Surrogate-model predictions

compound; method; remark; W_sep [J m⁻²]
film of hexagonal Y₅Ge₃(10-10) on half-Heusler HoNiSb(110); surrogate r²SCAN+rVV10; this method failed a lab check: work of separation; 2.3
film of Ir(001) on rock salt-structured HfN(110); surrogate r²SCAN+rVV10; this method has passed no lab check, and failed one on pairs that react; 5.3
film of Mg(0001) on TiO₂(001) (brookite type); surrogate r²SCAN+rVV10; this method failed a lab check: a work of adhesion's change between two substrates; 1.4
film of In(101) on fluorite-structured ThO₂(110); surrogate r²SCAN+rVV10; this method failed a lab check: a work of adhesion's change between two substrates; 0.8
film of tetragonal CrO₂(100) on 1T'-MoTe₂(001); surrogate r²SCAN+rVV10; -; 0.6
film of hexagonal Ti(0001) on cubic Cs₂GeF₆(111); surrogate r²SCAN+rVV10; this method failed a lab check: work of separation; 0.7
film of orthorhombic Nb₂B₃(010) on bcc Mo(100); surrogate r²SCAN+rVV10; -; 6.9
film of fluorite-type PtIn₂(111) on α-BaCu₂S₂(001); surrogate r²SCAN+rVV10; this method failed a lab check: work of separation; 1.5
film of rock-salt TmN(100) on rhombohedral CuAlO₂(01-12); surrogate r²SCAN+rVV10; -; 0.9
film of orthorhombic Zr₃AlN(001) on B2 VTc(110); surrogate r²SCAN+rVV10; -; 4.1
film of β-Ta₂N(11-2-1) on L10 NbIr(101); surrogate r²SCAN+rVV10; -; 4.6
P6/mmm SrPd5(10-10) on C2/m Ni3Sn4(100); surrogate r²SCAN+rVV10; -; 3.4
film of orthorhombic PtSi(011) on InSe(0001) (P6₃/mmc); surrogate r²SCAN+rVV10; this method failed a lab check: work of separation; 0.4
film of hcp Tl(10-11) on rock-salt CdO(100); surrogate r²SCAN+rVV10; this method failed a lab check: work of separation; 0.8
film of cubic BaMoO₃(100) on monoclinic Ni₃Sn₄(001); surrogate r²SCAN+rVV10; -; 1.7
film of hexagonal Cd(0001) on cubic PtSn₂(111); surrogate r²SCAN+rVV10; -; 1
film of cubic YB₁₂(100) on cubic SrN₂O₆(100); surrogate r²SCAN+rVV10; this method failed a lab check: work of separation; 1.6
film of hexagonal HfB₂(10-11) on fcc Ag(111); surrogate r²SCAN+rVV10; -; 2.3
film of cubic V₃Si(100) on orthorhombic CaTi₂O₄(001); surrogate r²SCAN+rVV10; -; 3
film of hexagonal Co(10-11) on tetragonal Nb₅Ge₃(110); surrogate r²SCAN+rVV10; -; 4.2
film of bcc W(100) on orthorhombic W₂C(111); surrogate r²SCAN+rVV10; -; 5.7
Pnma TiSi(210) on I4/mcm Ir3Si(101); surrogate r²SCAN+rVV10; -; 4.6
Fm-3m CaSe(100) on P63/mmc Sc2O2S(0001); surrogate r²SCAN+rVV10; -; 0.5
film of tetragonal Cs₂HgO₂(001) on cubic CsBr(110); surrogate r²SCAN+rVV10; -; 0.2